Estimates from a network trained on simulations:

ML-HSE06 run on C4H4Li2O6 (C2221) finished: estimated band gap = 6.4 eV